Approximate values: calculated results with some random noise added.

Density functional theory with approximate HSE puts the transition level above valence band (+2/-1) for a pair made of Ta incorporated on the Hf sublattice and C incorporated on the O sublattice in m-hafnium oxide at about 2.59 eV.
We report the approximate HSE transition level above valence band (0/-2) for a pair made of Y incorporated on the Ge sublattice and F incorporated on the O sublattice in alpha-quartz germanium dioxide (P3_121) as about 5.33 eV.
Approximate r²SCAN | a pair made of N incorporated on the O sublattice and F incorporated on the O sublattice in c-indium oxide | transition level above valence band (+3/+2) | 0.46 eV
The approximate HSE number for the transition level above valence band (+3/+2) of a pair made of N incorporated on the O sublattice and Mg incorporated on the Hf sublattice in ferroelectric orthorhombic hafnium oxide is about 1.04 eV.
As for a pair made of an O vacancy defect and Y incorporated on the Hf sublattice in HZO (Pc, an ordered alloy), the transition level above valence band (0/-1) with approximate r²SCAN comes out at about 3.83 eV.
What does approximate HSE give for the transition level above valence band (-1/-2) of a Sb vacancy defect in cubic gallium antimonide (remark: v_Sb(-1) can rearrange into a lower defect; v_Sb(-2) can rearrange into a lower defect; v_Sb can rearrange into a lower defect; at or just beyond a band edge in HSE06)? about 1.31 eV.
System: a pair made of a Be vacancy defect and Li incorporated on the Be sublattice in bromellite (beryllium oxide) (remark: Li_Be–v_Be(+1) can rearrange into a lower defect; Li_Be–v_Be can rearrange into a lower defect); functional: approximate HSE; transition level above valence band (+1/0): 0.43 eV.
Q: What is the approximate PBE0 transition level above valence band (-1/-2) for a pair made of C incorporated on the N sublattice and C incorporated on the N sublattice in sinoite (disilicon dinitride oxide)? A: 3.97 eV.
